At the ML-r2SCAN+rVV10, against HSE06's band edges level, a cesium-on-yttrium antisite defect (CsY) in CsSr4YAs4 (space group No. 11) shows a defect's deepest level, from the nearer band edge of 0.67 eV.
At the ML-r²SCAN level, CaAu2F8 (space group No. 14) (calculated at 300 K) shows a tunnelling percent of conductivity of 22.6.
At the ML-r²SCAN level, Zn4Si3Ni23Sn3C2 (space group R3) shows a net magnetic moment of 0.000 μB per atom.
At the ML-r2SCAN+U level, KAgIrAs2O6 (space group No. 4) shows an estimated least direct gap of 1.20 eV.
According to ML-r2SCAN+rVV10, Sr2RhTiBi2 (space group Ibam) has a net magnetic moment of 0.001 μB per atom.
At the ML-r²SCAN level, HfPd4Sb (space group No. 216) shows a daylight through a 10 nm film of 18.1 %.
At the ML-r²SCAN level, Hf2BN (space group No. 123) shows a Debye temperature of 520 K.
According to ML-r²SCAN, Sc7Ta6Al2Ru6 (space group No. 189) has a universal anisotropy index of 0.192.
At the ML-r2SCAN+rVV10 shifted to the HSE06 gap level, HgTbAgS3 (space group No. 12) shows an efficiency of an ideal solar cell 0.5 μm thick by direct absorption of 18.0 %.
At the ML-r²SCAN level, CuRh2Te4 (space group Fd-3m) shows a daylight through a 10 nm film of 25.2 %.
According to ML-r²SCAN, Ag2Mn2TaS6 (space group No. 12) has a bulk over shear modulus of 3.18.
According to ML-r²SCAN, Sr15Mg4Cu6Ni5 (space group No. 52) has a states at Fermi level with spin-orbit coupling of 0.581 per eV per atom.
At the ML-r2SCAN+rVV10 shifted to the HSE06 gap level, AlSiTe (space group No. 166) shows a birefringence at 589 nm of 0.141.
According to ML-r2SCAN+U, Ra2AcFe2O7 (space group No. 139) has a width of hyperbolic range of 0.464 eV.
According to ML-r2SCAN shifted to the HSE06 gap, ordered Sr0.5Ca0.5SnO3 (space group No. 63) has a refractive index at 589 nm (along c) of 1.94.
According to ML-r2SCAN shifted to the HSE06 gap, LiCd2AtO6 (space group No. 225) has a refractive index at 589 nm of 2.29.
According to ML-r²SCAN, Ca3AgSn3 (space group P4/nbm) has a mean interband ε2 from 800 to 2500 nm of 20.9.
According to ML-r²SCAN, CaAu2In2 (space group Pnma) has a mean interband ε2 from 800 to 2500 nm of 46.2.
At the ML-r²SCAN level, Ti9Nb3O16F4 (space group No. 42) shows an interband ε2 (0.75 eV) of 9.0.
At the ML-r2SCAN shifted to the HSE06 gap level, Nd3TaO7 (space group No. 20) shows a refractive index at 589 nm of 2.06.
At the ML-r2SCAN shifted to the HSE06 gap + spin-orbit coupling level, CsK2TaPo4 (space group No. 121) shows a refractive index at long wavelengths of 2.53.
At the ML-r²SCAN level, Ba2Al6Si3 (space group No. 189) shows a states at the Fermi level of 0.364 per eV per atom.
According to ML-r²SCAN, Lu3ScAu4 (space group No. 123) has an interband ε2 (3 eV) of 6.96.
According to ML-r²SCAN, Mg4V6Ga9Bi2Pd2 (space group No. 12) has a resistivity times mean free path along best axis of 28.3 ×10⁻¹⁶ Ω m².